ML estimates for known or invented materials:

We ran ML-HSE06 hybrid DFT on the (100) face of BaSeO4 (Pnma) (from the bulk band edges) and found that its valence band maximum below the vacuum level is 6.99 eV.

We ran ML-r2SCAN meta-GGA on a neutral rhodium vacancy defect (VRh) in Mg2Rh5B4 (Fmmm) (μ_Rh at the Rh-rich limit) and found that its ΔE_f is 2.70 eV.

When Vac_Ga migration in Hf2ScCr3Ga4Ru9 (P1) (path: the easiest) is calculated with ML-r2SCAN on a learned potential's paths, the migration barrier E_m is 1.94 eV.

When monolayer SnO on Cu(111) is calculated with ML-r2SCAN+rVV10 with HSE06 band edges (remark: this method failed a lab check), the electron injection barrier is 1.47 eV.